Approximate values: calculated results with some random noise added.

The value we adopt for the approximate dielectric-dependent hybrid + SOC valence band lineup (β-Al0.25Ga1.75O3 measured from β-Al0.25In0.5Ga1.25O3) of β-Al0.25Ga1.75O3/β-Al0.25In0.5Ga1.25O3 on β-Ga2O3(010) (remark: this method failed a lab check: barrier for holes) is about 0.10 eV.
The approximate r2SCAN+rVV10 with HSE06 band edges data give the p-type Schottky barrier for a film of orthorhombic RuB2(110) on monoclinic NdS2(100) (remark: this method failed a lab check: a barrier's change between two metals on one substrate; 4f levels left out) as 1.54 eV.
We report the approximate r2SCAN+rVV10 with HSE06 band edges conduction band lineup (PtTe2 measured from PtSe2) for 1L-PtTe2/1L-PtSe2 as 0.3 eV.
Applied to the F_O–Ti_Hf complex in HfO2 (#29), approximate r2SCAN meta-GGA gives the lowest calculated energy vs. the NN pair (charge +1, separation 4.34 Å) as 0.4 eV.
The complex binding energy (positive means attraction) for neutral defects obtained with approximate HSE06 hybrid DFT for As on Si's site next to B on C's site in 4H-SiC (P63mc) is 3.32 eV.
